crystal	functional	remark	work of separation per unit area [J/m²]
film of orthorhombic InGaN2 (100) [wurtzite (11-20)] on trigonal Sm2O2Se (01-11)	ML-r²SCAN+rVV10	this method failed a lab check	1.5